Estimates for ideal, clean interfaces

Calculations on rhombohedral Bi₂Te₂S(0001) grown on rhombohedral BiI₃(0001) with ML-predicted r2SCAN+rVV10 yield a separation work of 0.24 J/m^2.
Calculations on cubic KMgF₃(100) grown on orthorhombic CaH₂(011) with ML-predicted r2SCAN+rVV10 yield a separation work of 0.73 J/m^2.
With ML-predicted r2SCAN+rVV10, we obtain for P6/mmm ThIr5(10-10) on P6/mmm HfB2(0001) a separation work of 6.15 J/m^2.
With ML-predicted r2SCAN+rVV10, we obtain for Cmcm ZrGe2(010) on P-43m Cu3TaS4(100) (remark: this method failed a lab check: work of separation) a separation work of 1.43 J/m^2.
With ML-predicted r2SCAN+rVV10, we obtain for P21/m Nb2Se3(10-1) on F-43m ScNiBi(110) (remark: this method failed a lab check: work of separation) a separation work of 0.88 J/m^2.
Calculations on Fm-3m Rh2P(111) on Pm-3m Ca3SnO(110) with ML-predicted r2SCAN+rVV10 (remark: this method failed a lab check: work of separation) yield a separation work of 1.67 J/m^2.
With ML-predicted r2SCAN+rVV10, we obtain for cubic V₃Sn(100) grown on tetragonal ZnP₂(001) (remark: this method failed a lab check: work of separation) a separation work of 2.64 J/m^2.
Calculations on orthorhombic ScGe(001) grown on hexagonal WN(10-10) with ML-predicted r2SCAN+rVV10 yield a separation work of 1.79 J/m^2.
With ML-predicted r2SCAN+rVV10, we obtain for rhombohedral B₁₃C₂(01-12) grown on tetragonal BaSrTi₂O₆(100) [perovskite (110)] (remark: this method failed a lab check: work of separation) a separation work of 2.6 J/m^2.
Calculations on a Ta(110)/WSi-terminated W5Si3-structured W₅Si₃(110) stack with ML-predicted r2SCAN+rVV10 (remark: this method has passed no lab check, and failed one on pairs that react) yield an ideal work of separation (W_sep) of 5.1 J/m^2.
Calculations on tetragonal PbTiO₃(100) grown on orthorhombic Rb₂Se₃(010) with ML-predicted r2SCAN+rVV10 yield a separation work of 0.74 J/m^2.
Calculations on tetragonal Ti₅Si₄(100) grown on cubic LaSn₃(111) with ML-predicted r2SCAN+rVV10 yield a separation work of 2.22 J/m^2.
Calculations on orthorhombic PdSi(011) grown on W(100) [Im-3m] with ML-predicted r2SCAN+rVV10 yield a separation work of 4.27 J/m^2.
With ML-predicted r2SCAN+rVV10, we obtain for hexagonal Zr(10-10) grown on tetragonal K₂PdCl₄(111) (remark: this method failed a lab check: work of separation) a separation work of 2.31 J/m^2.
Calculations on cubic Mo₃Ga(110) grown on cubic Ni(111) with ML-predicted r2SCAN+rVV10 yield a separation work of 4.31 J/m^2.
With ML-predicted r2SCAN+rVV10, we obtain for P6/mmm LaGa2(0001) on R-3m Bi2GeTe4(0001) (remark: this method failed a lab check: work of separation) a separation work of 2.01 J/m^2.
With ML-predicted r2SCAN+rVV10, we obtain for cubic CuAu₃(110) grown on tetragonal In(101) a separation work of 2.18 J/m^2.
Calculations on a CoAl(110)/MnP-structured NiSi(111) stack with ML-predicted r2SCAN+rVV10 (remark: this method has passed no lab check, and failed one on pairs that react) yield an ideal work of separation (W_sep) of 3.62 J/m^2.
Calculations on tetragonal NbIr(101) grown on orthorhombic CuSe₂(010) with ML-predicted r2SCAN+rVV10 yield a separation work of 2.59 J/m^2.
With ML-predicted r2SCAN+rVV10, we obtain for Im-3m Nb(100) on I4/mcm Ta2B(001) a separation work of 4.66 J/m^2.
With ML-predicted r2SCAN+rVV10, we obtain for a CuAu(101)/orthorhombic perovskite-structured SrHfO₃(001) stack (remark: this method failed a lab check: a work of adhesion's change between two substrates) an ideal work of separation (W_sep) of 1.05 J/m^2.
With ML-predicted r2SCAN+rVV10, we obtain for monoclinic Ni₃Sn₄(100) grown on trigonal Er₂O₂Se(0001) (remark: this method failed a lab check: work of separation) a separation work of 1.22 J/m^2.
Calculations on Fm-3m TiC(100) on Fd-3m Lu2Ti2O7(100) with ML-predicted r2SCAN+rVV10 (remark: this method failed a lab check: work of separation) yield a separation work of 0.99 J/m^2.
Calculations on cubic ScB₁₂(110) grown on tetragonal FePt(100) with ML-predicted r2SCAN+rVV10 yield a separation work of 4.81 J/m^2.